A fitted model's guesses

## a-Al0.45Si0.4Ta0.15O1.85
ML-HSE06 results
remark: a learned potential made the glass
estimated Eg (with band tails): 5.11 eV